amorphous Ta0.63Te0.37Ox
functional: ML-r2SCAN with HSE06's shift
remark: a learned potential made the glass; this method failed a lab check
predicted Tauc gap energy ET: 4.09 eV

amorphous Si76Ta24 oxide
functional: ML-r²SCAN
remark: a learned potential made the glass
ΔE_form: -2.93 eV per atom

Sn(100)/OsO2(101) interface
functional: ML-r2SCAN+rVV10
remark: this method failed a lab check
ideal work of separation (W_sep): 1.47 J m⁻²

elemental antimony (Im-3m), rhodium dissolved at low concentration
functional: ML-r²SCAN
heat of solution with respect to the pure elemental solute: -0.66 eV

AlAs0.3125Sb0.6875/GaAs0.125Sb0.875 on GaSb(110)
functional: ML-HSE06 + spin-orbit coupling
remark: this method failed a lab check
Ev(AlAs0.3125Sb0.6875) - Ev(GaAs0.125Sb0.875): -0.53 eV

GeNiIn (P-62m)
functional: ML-r²SCAN
resistivity ρ at 300 K: 16.1 μΩ cm

strontium hafnium sulfide Sr2HfS4 (I4/mmm)
functional: ML-HSE
clamped-ion dielectric permittivity ε(∞): 5.67

cadmium manganese tin arsenide CdMn2SnAs4 (I-42m), Cd_i diffusion, ion charge: 2, path: the easiest
functional: ML-HSE06 on a learned potential's paths
migration barrier Em: 0.30 eV